# Approximate values from a learned model for possibly hypothetical materials

Formula  Space group  Functional  Maximum plasma frequency [eV]
Ag4Y5Yb  P2/m  ML-r2SCAN  3.23
Mo5NbTi4  P4/mmm  ML-r2SCAN  7.01
Au3CoGa4Y2  P-4m2  ML-r2SCAN  3.94
ScCeSe3  C2/m  ML-r2SCAN  0.47
Au3GeSb  P21/m  ML-r2SCAN+rVV10  5.27
AlOs3U2  R-3m  ML-r2SCAN  3.05
B5HgLiY7Zn2  R3  ML-r2SCAN  2.15
AgPd4Sr2YbZn2  P1  ML-r2SCAN  3.54
N6NiSc2  Pbam  ML-r2SCAN  2.92
CdMg22PdSc2  C2/m  ML-r2SCAN  4.20
Ca4La2Cs3O2  I4/mmm  ML-r2SCAN  1.95
Ga4Mo3Ta9Y3Zn4  P1  ML-r2SCAN  3.23